monoclinic Au1 Ba8 Ge2 (No. 12) by ML-DFT-r2SCAN => plasma frequency 1.24 eV
tetragonal Ag7 Ba2 Cu1 (No. 115) by ML-DFT-r2SCAN => plasma frequency 4.12 eV
monoclinic Cr1 Pt1 Se4 (No. 12) by ML-r2SCAN+rVV10 => plasma frequency 2.85 eV
Ti2Pt6Al (P-3m1) by ML-DFT-r2SCAN => plasma frequency 3.53 eV
Mg3Nb2Ni8Sn7 (Pc) by ML-DFT-r2SCAN => plasma frequency 2.20 eV
monoclinic In5 La6 Sc1 (No. 12) by ML-DFT-r2SCAN => plasma frequency 2.25 eV
orthorhombic C2 Sc2 Zr1 (No. 35) by ML-DFT-r2SCAN => plasma frequency 2.77 eV
tetragonal Cu1 Ga6 La1 (No. 123) by ML-DFT-r2SCAN => plasma frequency 4.44 eV
orthorhombic Nb1 Si1 (No. 62) by ML-DFT-r2SCAN => plasma energy in r2SCAN 4.86 eV
Ca2AgAu4Ge3 (P-4m2) by ML-DFT-r2SCAN => plasma frequency 4.75 eV
tetragonal Mg1 Pt1 Se1 Sr2 (No. 123) by ML-DFT-r2SCAN => plasma frequency 3.33 eV
tetragonal Ag2 La1 Sc1 (No. 123) by ML-DFT-r2SCAN => plasma frequency 4.43 eV
triclinic Co1 Fe4 Zn7 (No. 2) by ML-DFT-r2SCAN => plasma frequency 4.35 eV
SrRh6Sn3Si (P-6m2) by ML-DFT-r2SCAN => plasma frequency 3.14 eV
hexagonal Fe1 In3 S6 Sc6 (No. 187) by ML-DFT-r2SCAN => plasma frequency 2.44 eV
trigonal Ga1 Mg7 Rh2 (No. 156) by ML-DFT-r2SCAN => plasma frequency 4.70 eV
hexagonal K3 Nb8 O21 (No. 193) by ML-DFT-r2SCAN => plasma frequency 0.77 eV
BaMg2In3 (P63/mmc) by ML-DFT-r2SCAN => plasma frequency 4.21 eV
tetragonal Ba2 Pd3 Pt1 Sn4 (No. 115) by ML-DFT-r2SCAN => plasma frequency 4.32 eV
hexagonal Ga3 Y5 (No. 193) by ML-DFT-r2SCAN => plasma frequency 1.65 eV
rhombohedral Cl1 P1 Pu1 (No. 166) by ML-r2SCAN+rVV10 => plasma frequency 0.88 eV
rhombohedral Ag18 Au4 Ge9 Mg8 Sc4 (No. 146) by ML-DFT-r2SCAN => plasma frequency 2.83 eV
orthorhombic Cr1 Ir1 Mg1 Mn1 Sn1 (No. 46) by ML-r2SCAN, from the Fermi surface => mean plasma frequency 2.06 eV
orthorhombic Ni1 Os1 Ra1 Sc2 (No. 63) by ML-DFT-r2SCAN => plasma frequency 2.57 eV